Learned estimates of DFT results for real and hypothetical materials (not first-principles results).

compound & theory & remark & elastic modulus [GPa] \\
\hline
glassy Sb0.62Se0.38 & ML-r2SCAN+rVV10 & a learned potential made the glass & 25.6 \\
amorphous Ge91Zn9 oxide & ML-r2SCAN+rVV10 & a learned potential made the glass & 44.9 \\
melt-quenched amorphous Fe0.62Y0.07P0.31 & ML-r²SCAN & a learned potential made the glass; the modulus is about 15% above a fully relaxed glass's & 138 \\
glassy InMgBOxNy (In:Mg:B = 77:19:4, O:N = 65:35) & ML-r2SCAN+rVV10 & a learned potential made the glass & 108 \\
amorphous C50Si50 at 1.638 g/cm³ & ML-r2SCAN+rVV10 & a learned potential made the glass & 94 \\
melt-quenched amorphous Co0.55Ga0.26Al0.1Zr0.09 & ML-r²SCAN & a learned potential made the glass; the modulus is about 15% above a fully relaxed glass's & 132 \\
glassy AlSiCaOxNy (Al:Si:Ca = 49:44:7, O:N = 60:40) & ML-r2SCAN+rVV10 & a learned potential made the glass & 159 \\
amorphous B61La26Ni13 oxide & ML-r2SCAN+rVV10 & a learned potential made the glass & 65 \\
amorphous Si77Hf23 oxide & ML-r2SCAN+rVV10 & a learned potential made the glass & 70 \\
glassy Ti0.42Al0.35Mg0.23O1.595 & ML-r2SCAN+rVV10 & a learned potential made the glass & 130 \\
amorphous Ge25As14Se61 & ML-r2SCAN+rVV10 & a learned potential made the glass & 16.4 \\
amorphous Si52B26At12K10 oxide & ML-r2SCAN+rVV10 & a learned potential made the glass & 38.7 \\
amorphous Cu89Al11 oxynitride with 8% N & ML-r2SCAN+rVV10 & a learned potential made the glass & 76 \\
amorphous Ti45Nb41B14 oxide & ML-r2SCAN+rVV10 & a learned potential made the glass & 86 \\
melt-quenched amorphous Zr–Mo (70 at.% Zr and 30 at.% Mo) & ML-r²SCAN & a learned potential made the glass; the modulus is about 15% above a fully relaxed glass's & 75 \\
amorphous Si74Mg26 oxynitride with 51% N & ML-r2SCAN+rVV10 & a learned potential made the glass & 158 \\
glassy SiSrBAlOxNy (Si:Sr:B:Al = 53:24:13:10, O:N = 42:58) & ML-r2SCAN+rVV10 & a learned potential made the glass & 107 \\
glassy Zr0.86Mg0.14O1.86 & ML-r2SCAN+rVV10 & a learned potential made the glass & 139 \\
glassy Hf0.85Mg0.08Si0.07O1.92 & ML-r2SCAN+rVV10 & a learned potential made the glass & 144 \\
glassy Ge0.24Te0.2Se0.23S0.33 & ML-r2SCAN+rVV10 & a learned potential made the glass & 15.2 \\
amorphous Zr45Bi34Ti21 oxide & ML-r2SCAN+rVV10 & a learned potential made the glass & 93 \\
glassy Ag0.67Si0.11Te0.22 & ML-r2SCAN+rVV10 & a learned potential made the glass & 45.0 \\
glassy In0.26Ge0.43Se0.31 & ML-r2SCAN+rVV10 & a learned potential made the glass & 48.3 \\
glassy Sn0.57Al0.27Si0.16O1.865 & ML-r2SCAN+rVV10 & a learned potential made the glass & 124 \\
glassy HfAlOxNy (Hf:Al = 71:29, O:N = 60:40) & ML-r2SCAN+rVV10 & a learned potential made the glass & 167 \\
amorphous Zn67In23Al10 oxide & ML-r2SCAN+rVV10 & a learned potential made the glass & 98 \\
glassy SiHfLaOxNy (Si:Hf:La = 45:38:17, O:N = 41:59) & ML-r2SCAN+rVV10 & a learned potential made the glass & 137 \\
glassy Nb0.82Si0.1Li0.08O2.29 & ML-r2SCAN+rVV10 & a learned potential made the glass & 64 \\
amorphous Fe53Al22Si19Ta6 & ML-r²SCAN & a learned potential made the glass; the modulus is about 15% above a fully relaxed glass's & 155 \\
melt-quenched amorphous Co0.64Au0.21Sr0.15 & ML-r²SCAN & a learned potential made the glass; the modulus is about 15% above a fully relaxed glass's & 68 \\
glassy Zr0.51Zn0.49O1.51 & ML-r2SCAN+rVV10 & a learned potential made the glass & 117 \\
glassy Mg0.52Ga0.34In0.14O1.24 & ML-r2SCAN+rVV10 & a learned potential made the glass & 118 \\